Estimated by a model fitted to DFT

| Crystal | Functional | Remark | Ideal work of separation [J/m²] |
|---|---|---|---|
| Fm-3m KI(110) on P21/m TiS3(10-1) | estimated r²SCAN+rVV10 | - | 0.27 |
| Pnma CuSbS2(001) on P42/mmc PtS(110) | estimated r²SCAN+rVV10 | - | 1.03 |
| TeO2(101) on a Ba3As2O8(0001) substrate | estimated r²SCAN+rVV10 | - | 0.55 |
| Rh(111)/Al2SiO5(001) (andalusite structure) | estimated r²SCAN+rVV10 | this method failed a lab check: a work of adhesion's change between two substrates | 1.05 |
| HoHg(111) on a Ti2AlN(0001) substrate | estimated r²SCAN+rVV10 | - | 3.16 |
| Co2MnGa(100) on a Mg2SiO4(101) substrate | estimated r²SCAN+rVV10 | this method failed a lab check: work of separation | 1.52 |
| Dy(10-10) on a hexagonal MoTe2(0001) substrate | estimated r²SCAN+rVV10 | this method failed a lab check: work of separation | 1.37 |
| Pm-3m ThTe(100) on I41/amd YSi2(103) | estimated r²SCAN+rVV10 | - | 3.06 |
| B13C2(01-15) on an Ir(111) substrate | estimated r²SCAN+rVV10 | - | 4.47 |
| Ni3P(110) on a TaGe2(0001) substrate | estimated r²SCAN+rVV10 | - | 2.81 |
| I4/mmm Y2BiO2(001) on Pm-3m Ti3AlC(100) | estimated r²SCAN+rVV10 | - | 2.32 |
| NiSb2(010) on a GeAsSe(001) substrate | estimated r²SCAN+rVV10 | this method failed a lab check: work of separation | 0.31 |